Output of a DFT surrogate for known or invented materials (not calculations):

ML-HSE06+D3 predicts that Mg3SbP (P63cm) has a formation energy of -0.59 eV/atom.

ML-r²SCAN predicts that tetragonal CoAs2Sb (P4/mmm) has a plasma energy ħω_p of 6.17 eV.

ML-r²SCAN with HSE06's shift predicts that glassy Ta–Zn–O (27.9 at.% Ta, 1.2 at.% Zn and 70.9 at.% O) (remark: a learned potential made the glass; this method failed a lab check) has an estimated E_g (Tauc) of 4.66 eV.

ML-r²SCAN+rVV10 gives VInO3F2 (I4/mmm) an estimated band gap of 2.86 eV.

ML-HSE06 gives K replacing O in monoclinic CaMgSi2O6 (C2/c) (remark: further charges may be stable) a (0/1+) defect level above the top of the valence band of 4.97 eV.

ML-HSE06 with spin–orbit coupling gives an indium phosphide/In0.3125Ga0.6875P heterostructure, pseudomorphic on GaAs(001) (remark: this method failed a lab check) a CBO (In0.3125Ga0.6875P relative to InP) of 0.40 eV.

ML-HSEsol predicts that RbNa2Ag3P2 (R-3m) (remark: without LO-TO splitting) has a top zone-centre optical mode of 323 1/cm.

ML-r²SCAN predicts that the (001) surface of Zr5Os2B8 (Immm) has a surface energy σ of 2.61 J/m2.

ML-r²SCAN predicts that orthorhombic Ta3Rh3Au2 (Pmmm) has an estimated band gap of 0.00 eV.

ML-r²SCAN gives glassy Si–B–O–N (29.2 at.% Si, 6.4 at.% B, 57.3 at.% O and 7.1 at.% N) (remark: a learned potential made the glass) a zero-frequency dielectric constant of 4.02.

ML-r²SCAN+rVV10 gives a (010)-oriented surface of triclinic AgIn3Sb2S2 (P-1) an ionization energy of 5.08 eV.

ML-r²SCAN gives cubic BaPtSc (P213) a bulk modulus B of 47.2 GPa.

ML-r²SCAN with hybrid band edges predicts that amorphous Lu0.6Zr0.4O1.24N0.31/gallium nitride (remark: a learned potential made the glass; this method failed a lab check) has a CBO (barrier for electrons) of 1.13 eV.

ML-r²SCAN+rVV10 predicts that rhombohedral RbTlAl2Cl8 (R-3) has a conduction-band effective mass of 0.85 mₑ.

ML-r²SCAN+rVV10 predicts that the sodium tantalate (001)/nickel(001) interface (remark: this method failed a lab check) has a work of separation of 1.47 J/m2.

ML-r²SCAN+rVV10 with HSE06 band edges gives the molybdenum diselenide monolayer/ruthenium dioxide (110) interface (remark: this method failed a lab check) a Schottky barrier height for electrons of 1.40 eV.

ML-HSE06 gives rhombohedral Ba2Sr5Zn6Ge2As2 (R-3m) an estimated band gap of 0.00 eV.

ML-r²SCAN+rVV10 predicts that tetragonal CoAl2Se4 (P-421m) has a bulk modulus B of 43.2 GPa.

ML-r²SCAN gives amorphous SiO2/HfO2 with a mixed-oxide dipole layer (75% Sr, 25% Tl) (remark: a learned potential made the glass; this method failed a lab check; the HfO2 is largely crystalline) a ΔV_th of -1.190 V.

ML-r²SCAN gives monoclinic Mg3Ti13MnNi15P2 (P2) an estimated band gap of 0.00 eV.

ML-r²SCAN+rVV10 with HSE06 band edges predicts that monolayer GaSe on PtTe2 (remark: this method failed a lab check) has a Schottky barrier height for electrons of 0.98 eV.

ML-r²SCAN+rVV10 with HSE06 band edges gives antisite Pa on the O sublattice in rhombohedral CsPa3O8 (R-3m) (in the growth that favours it most) (remark: further charges may be stable) a midgap formation energy of 1.83 eV.

ML-r²SCAN predicts that CoIn on amorphous ZrO2 with 2 O/nm² between them (remark: a learned potential made the glass; this method failed a lab check) has an effective work function of the metal on the dielectric of 4.37 eV.

ML-r²SCAN, quasi-harmonic to first order predicts that cubic Mg3Rh4Al (Im-3m) has a r2SCAN-calculated average linear thermal expansivity at T = 300 K of 10.5 10⁻⁶/K.